Surrogate-model predictions

sinoite (disilicon dinitride oxide), V_N–Ga_N pair by surrogate HSE (remark: shallow levels aren't counted) → (1-/2-) defect level below the bottom of the conduction band 1.66 eV
monoclinic HfO2 (space group P21/c), Lu on Hf's site next to a vacancy of Hf by surrogate HSE → binding energy of the complex (neutral pair from neutral constituents, positive if bound) 0.87 eV
h-BN (space group P63/mmc), Zr on B's site next to interstitial H by ML-estimated HSE (remark: shallow levels aren't counted) → (0/1-) defect level above the top of the valence band 5.34 eV
beta-gallium(III) oxide, W_Ga–La_Ga pair by ML-predicted HSE → binding energy of the complex (neutral pair from neutral constituents, positive if bound) 0.1 eV
alpha-quartz silicon dioxide (space group No. 154), Cu_i–B_Si pair by ML-predicted HSE → binding energy of the complex ((B_Si–Cu_i)′′ from B_Si′ + Cu_i′, positive if bound) -0.35 eV
4H-silicon carbide, S_C–Mg_Si pair by estimated HSE → binding energy of the complex ((Mg_Si–S_C)^• from Mg_Si′ + S_C^••, positive if bound) 1.86 eV
monoclinic zirconium dioxide, W_Zr–Cd_Zr pair by estimated HSE (remark: shallow levels aren't counted) → (1-/2-) defect level below the bottom of the conduction band 1.24 eV
cubic yttria (space group No. 206), Zr_Y–Zn_Y pair by surrogate HSE (remark: shallow levels aren't counted) → (0/2-) defect level above the top of the valence band 5.12 eV
cubic diamond (carbon), Na_i–O_C pair by estimated HSE (remark: shallow levels aren't counted) → (1+/0) defect level above the top of the valence band 2.29 eV
α-aluminum oxide, H_i–Fe_Al pair by surrogate HSE → binding energy of the complex (neutral pair from neutral constituents, positive if bound) 3.04 eV
wurtzite gallium(III) nitride, Ga_i–Ga_i pair by ML-HSE → binding energy of the complex ((Ga_i–Ga_i)^• from Ga_i^• + Ga_i^• + e⁻, positive if bound) 1 eV
diamond cubic silicon, Ag_Si–Ag_Si pair by ML-predicted HSE → binding energy of the complex (neutral pair from neutral constituents, positive if bound) 1.71 eV
zinc-blende gallium(III) phosphide, Cl_i–Mo_Ga pair by surrogate HSE → binding energy of the complex (neutral pair from neutral constituents, positive if bound) 1.14 eV
wurtzite zinc(II) oxide (space group No. 186), S_O–C_O pair by ML-predicted HSE → binding energy of the complex ((C_O–S_O)^•••• from C_O^•••• + S_O^×, positive if bound) 0.79 eV
Ge (space group Fd-3m), Cu migration by the vacancy mechanism, diamond-cubic, on Ge's site, paired with a vacancy of Ge, charge +1 by ML-predicted HSE → migration barrier 0.8 eV
Sc2O3 (space group Ia-3), Ge migration by the interstitial mechanism, bixbyite, charge -2 by ML-estimated r²SCAN → migration barrier 1.61 eV
rutile titania (space group No. 136), Fe_Ti–Al_Ti pair by ML-estimated HSE (remark: shallow levels aren't counted) → (2-/3-) defect level above the top of the valence band 3.15 eV
cubic zinc(II) selenide, Y_Zn–Hf_Zn pair by estimated HSE → binding energy of the complex ((Hf_Zn–Y_Zn)^•• from Hf_Zn^• + Y_Zn^•, positive if bound) -0.23 eV
CuAu-I ordered In0.5Ga0.5As, V_As–W_In pair, ordered alloy phase by estimated HSE (remark: shallow levels aren't counted) → (2+/1+) defect level above the top of the valence band 0.45 eV
wurtzite BeO (space group P63mc), Cu on Be's site next to interstitial F by surrogate HSE (remark: shallow levels aren't counted) → (1-/2-) defect level above the top of the valence band 4.89 eV
α-quartz germania, C_i–Be_i pair by ML-HSE → binding energy of the complex ((Be_i–C_i)^•••• from Be_i^•• + C_i^••, positive if bound) -2.04 eV
CaF2 (space group Fm-3m), N on F's site next to interstitial F by ML-predicted HSE → binding energy of the complex ((N_F–F_i)′′′ from N_F′′ + F_i′, positive if bound) -0.66 eV
NiSi2 (space group Fm-3m), Sr migration by the vacancy mechanism, fluorite-type, on Ni's site, paired with a vacancy of Ni by ML-r²SCAN → migration barrier 3.18 eV
periclase (magnesia), Cr_i–Zr_Mg pair by ML-HSE (remark: shallow levels aren't counted) → (0/1-) defect level above the top of the valence band 6.43 eV